Estimates, from a fitted model

In addition, the ML-estimated band gap E_g of CuC0.99O0.99N0.99Br0.01 is 2.7 eV.